ML estimates (not first-principles results)

Pb6O10BAs in No. 59 | ML-r2SCAN+SOC | energy separation of the spin-split conduction bands 0 meV
LiRbO in No. 62 | ML-r2SCAN+SOC | energy separation of the spin-split conduction bands 0 meV
BaAg2GeO2Po2 in C2/m | ML-r2SCAN+SOC | energy separation of the spin-split conduction bands 0 meV
ZnBa2O2F2 in No. 64 | ML-r2SCAN+SOC | energy separation of the spin-split conduction bands 0 meV
PtSb2S4 in No. 12 | ML-r2SCAN+SOC | energy separation of the spin-split conduction bands 0 meV
YLa3Cs4S8 in No. 166 | ML-r2SCAN+SOC | energy separation of the spin-split conduction bands 0 meV
Na4O3H3Br in No. 11 | ML-r2SCAN+SOC | energy separation of the spin-split conduction bands 0 meV
Rb2BaCl6 in P-1 | ML-r2SCAN+SOC | energy separation of the spin-split conduction bands 0 meV
SnRaNa2S4 in No. 121 | ML-r2SCAN+SOC | energy separation of the spin-split conduction bands 0 meV
CsAg2Li4B7O14 in P-1 | ML-r2SCAN+SOC | energy separation of the spin-split conduction bands 0 meV
C4H32N2O20P4Mg in P-1 | ML-r2SCAN+SOC | energy separation of the spin-split conduction bands 0 meV
W2Br3ClO4 in No. 9 | ML-r2SCAN+SOC | energy separation of the spin-split conduction bands 43 meV
BeCa3GeS6 in No. 38 | ML-r2SCAN+SOC | energy separation of the spin-split conduction bands 0 meV
Ir12H17ClN4O in No. 2 | ML-r2SCAN+SOC | energy separation of the spin-split conduction bands 0 meV
Se2SO6F6 in Pmc21 | ML-r2SCAN+SOC | energy separation of the spin-split conduction bands 0 meV
PTeSe2 in P1 | ML-r2SCAN+SOC | energy separation of the spin-split conduction bands 29 meV
CaZnCl4 in C2/m | ML-r2SCAN+SOC | energy separation of the spin-split conduction bands 0 meV
ThBeTl2Se4 in No. 10 | ML-r2SCAN+SOC | energy separation of the spin-split conduction bands 0 meV
Cs6BrCl5 in C2/m | ML-r2SCAN+SOC | energy separation of the spin-split conduction bands 0 meV
AuCuS in No. 63 | ML-r2SCAN+SOC | energy separation of the spin-split conduction bands 0 meV
Zn3NaBa2RbSb4 in No. 2 | ML-r2SCAN+SOC | energy separation of the spin-split conduction bands 0 meV
Nb2Zn2CaN4 in No. 8 | ML-r2SCAN+SOC | energy separation of the spin-split conduction bands 2 meV
C21H16FN in No. 2 | ML-r2SCAN+SOC | energy separation of the spin-split conduction bands 0 meV
Ho3CsTe5 in No. 62 | ML-r2SCAN+SOC | energy separation of the spin-split conduction bands 0 meV
Mg2LiNaP2 in No. 216 | ML-r2SCAN+SOC | energy separation of the spin-split conduction bands 0 meV
Al2ZnGeAs4 in No. 82 | ML-r2SCAN+SOC | energy separation of the spin-split conduction bands 0 meV
Ba2Si2AsP3 in C2 | ML-r2SCAN+SOC | energy separation of the spin-split conduction bands 0 meV
C3H6ON2 in I41/a | ML-r2SCAN+SOC | energy separation of the spin-split conduction bands 0 meV
SrF4 in P-1 | ML-r2SCAN+SOC | energy separation of the spin-split conduction bands 0 meV
GaTiBO5 in C2/c | ML-r2SCAN+SOC | energy separation of the spin-split conduction bands 0 meV
C10H10Cl2CdN2S2 in No. 43 | ML-r2SCAN+SOC | energy separation of the spin-split conduction bands 0 meV
Sn2Mg2As3P in No. 5 | ML-r2SCAN+SOC | energy separation of the spin-split conduction bands 0 meV